amorphous Si₅₃C₄₇ (density 2.481 g/cm³) / ML-r²SCAN (remark: a learned potential made the glass) / dielectric constant κ (static): 13.4
Lu₂MoO₆ (P321), point defect Bᵢ / an ML model of the study of a defect (r²SCAN, against HSE06's band edges) (remark: further charges may be stable) / E_form (mid-gap Fermi level, growth conditions favoring the defect): -1.23 eV
SrBi₂Ta₂O₉ (strontium bismuth tantalate) (Cmc2₁), point defect Ti_Ta, in the growth that favours it most / ML-r²SCAN with HSE06 band edges (remark: further charges may be stable) / defect formation energy E^f for a mid-gap Fermi level: 0.27 eV
CsK₂AlZn₄Si₇S₁₀ (P2₁/m) / ML-GGA-PBEsol / shear modulus μ: 17.5 GPa